These calculated values have been blurred a little, so none is exact.

In the approximate HSE06 description of a complex of a selenium substitutional and a platinum substitutional in Si-I, the binding energy E_b (neutral defects, energy released on pairing) is about 1.7 eV.
We consider a complex of a selenium substitutional and a germanium substitutional in diamond cubic Si (No. 227), for which the approximate HSE06 binding energy E_b (neutral defects, energy released on pairing) is 0.3 eV.
This section concerns a complex of a silicon-site vacancy and a tin-for-silicon substitution in α-quartz O2Si (remark: Sn_Si–v_Si(0) may not be converged; Sn_Si–v_Si can rearrange into a lower defect), whose binding energy E_b (neutral defects, energy released on pairing) in approximate HSE06 is 1.55 eV.
The binding energy E_b (neutral defects, energy released on pairing) obtained with approximate HSE06 for a complex of a sulfur-for-oxygen substitution and a phosphorus-for-silicon substitution in quartz (O2Si) (No. 154) is 0.71 eV.
In this work, the binding energy E_b (neutral defects, energy released on pairing) for a complex of a phosphorus substitutional and an indium substitutional in c-Si at the approximate HSE06 level is 1.98 eV.
Modelling a complex of a scandium-for-hafnium substitution and a fluorine-for-oxygen substitution in baddeleyite-type HfO2 with approximate HSE06, one finds that the binding energy E_b (neutral defects, energy released on pairing) is about 5.40 eV.
As for a complex of a vanadium-for-silicon substitution and an arsenic-for-silicon substitution in 4H-CSi, the binding energy E_b (neutral defects, energy released on pairing) with approximate HSE06 comes out at about 1.47 eV.
With approximate HSE06, the binding energy E_b (neutral defects, energy released on pairing) for a complex of an yttrium-for-hafnium substitution and an aluminum-for-hafnium substitution in HfO2 (No. 29) is 1.3 eV.
The approximate HSE06 value of the binding energy E_b (neutral defects, energy released on pairing) for a complex of a magnesium-for-scandium substitution and an aluminum-for-scandium substitution in cubic O3Sc2 (No. 206) is 0.2 eV.
The binding energy E_b (neutral defects, energy released on pairing) for a complex of a nitrogen-for-oxygen substitution and an indium-for-gallium substitution in monoclinic Ga2O3, according to approximate HSE06, is 0.48 eV.
Approximate HSE06 binding energy E_b (neutral defects, energy released on pairing) for a complex of an indium-for-gallium substitution and a beryllium-for-gallium substitution in zinc-blende AsGa: about 0.29 eV.
The approximate HSE06 number for the binding energy E_b (neutral defects, energy released on pairing) of F on O's site next to Zr on Hf's site in monoclinic HfO2 (P21/c) is 0.55 eV.
Note that the approximate HSE06 binding energy E_b (neutral defects, energy released on pairing) for a complex of a calcium-site vacancy and a sodium-for-calcium substitution in CaF2 (No. 225) (remark: the host may rearrange around Na_Ca–v_Ca(0); the host may rearrange around v_Ca(0)) is about 1.15 eV.
